Neural-network predictions for known or invented materials (not first-principles results).

[ML-r2SCAN] InNiMg in Imma: compression modulus = 89 GPa
[ML-r2SCAN] CaCu2Ag4 in I4/mmm: Drude plasma energy ħΩ_p = 5.8 eV
[ML-r²SCAN+rVV10 with HSE06 band edges] barium orthovanadate (01-12) [R-3m] deposited on KDyS2(10-11) [R-3m] (remark: 4f levels left out): barrier height for holes going from Ba3V2O8 to KDyS2 = -2.0 eV
[ML-r2SCAN] Al2BiSb in Pmc21: hole mass = 0.4 m0